Surrogate-model predictions for possibly hypothetical materials (not calculations).

When monolayer Sb2Te3 on As(01-12) is calculated with ML-r²SCAN+rVV10, the unrelaxed work of separation W_sep is 0.35 J/m^2.
We ran ML-r²SCAN+rVV10 on monolayer PdSe2 supported on Au(100) and found that its unrelaxed work of separation W_sep is 0.96 J/m^2.
We ran ML-r²SCAN+rVV10 on monolayer GaSe supported on Bi(0001) and found that its unrelaxed work of separation W_sep is 0.23 J/m^2.
We ran ML-r²SCAN+rVV10 on monolayer SnS2 supported on Al(111) and found that its unrelaxed work of separation W_sep is 6.66 J/m^2.
We ran ML-r²SCAN+rVV10 on monolayer PdS2 supported on Td-MoTe2 and found that its unrelaxed work of separation W_sep is 0.28 J/m^2.
When monolayer MoSi2N4 supported on Ag(111) is calculated with ML-r²SCAN+rVV10, the unrelaxed work of separation W_sep is 0.45 J/m^2.
When monolayer MoTe2 supported on Sb(01-12) is calculated with ML-r²SCAN+rVV10, the unrelaxed work of separation W_sep is 0.37 J/m^2.
We ran ML-r²SCAN+rVV10 on monolayer ZrSe2 on PtTe and found that its unrelaxed work of separation W_sep is 0.30 J/m^2.
We ran ML-r²SCAN+rVV10 on monolayer PdSe2 supported on Pt(111) and found that its unrelaxed work of separation W_sep is 1.78 J/m^2.
We ran ML-r²SCAN+rVV10 on monolayer WSSe (Se side down) on PtTe2 and found that its unrelaxed work of separation W_sep is 0.28 J/m^2.
When monolayer SnSe2 on Rh(111) is calculated with ML-r²SCAN+rVV10, the unrelaxed work of separation W_sep is 3.25 J/m^2.
We ran ML-r²SCAN+rVV10 on monolayer BiOBr supported on NiTe2 and found that its unrelaxed work of separation W_sep is 0.24 J/m^2.
We ran ML-r²SCAN+rVV10 on monolayer GaTe on Pd(111) and found that its unrelaxed work of separation W_sep is 1.44 J/m^2.
We ran ML-r²SCAN+rVV10 on monolayer PtSe2 supported on Nb2CS2 and found that its unrelaxed work of separation W_sep is 0.31 J/m^2.
We ran ML-r²SCAN+rVV10 on monolayer MoSe2 on Mg(10-10) and found that its unrelaxed work of separation W_sep is 0.55 J/m^2.
When monolayer ZrS3 supported on Cd(10-10) is calculated with ML-r²SCAN+rVV10, the unrelaxed work of separation W_sep is 0.40 J/m^2.
When monolayer MoS2 supported on W(111) is calculated with ML-r²SCAN+rVV10, the unrelaxed work of separation W_sep is 2.20 J/m^2.
We ran ML-r²SCAN+rVV10 on monolayer GaSe supported on As(0001) and found that its unrelaxed work of separation W_sep is 0.24 J/m^2.
We ran ML-r²SCAN+rVV10 on monolayer WSe2 supported on Ti3C2Cl2 and found that its unrelaxed work of separation W_sep is 0.28 J/m^2.
We ran ML-r²SCAN+rVV10 on monolayer Bi2Te3 supported on IrTe2 and found that its unrelaxed work of separation W_sep is 0.31 J/m^2.
When monolayer GaSe supported on TiC(100) is calculated with ML-r²SCAN+rVV10, the unrelaxed work of separation W_sep is 0.40 J/m^2.
When monolayer GaTe supported on W(100) is calculated with ML-r²SCAN+rVV10, the unrelaxed work of separation W_sep is 3.92 J/m^2.
We ran ML-r²SCAN+rVV10 on monolayer WS2 supported on Os(0001) and found that its unrelaxed work of separation W_sep is 1.35 J/m^2.
We ran ML-r²SCAN+rVV10 on monolayer GaSe supported on IrO2(110) and found that its unrelaxed work of separation W_sep is 0.42 J/m^2.